# Properties predicted by machine learning for possibly hypothetical materials

formula; symmetry; theory; valence-band hole effective mass [m_0]
TlZnAgRh2F10; P-31c; ML-DFT-r2SCAN; 9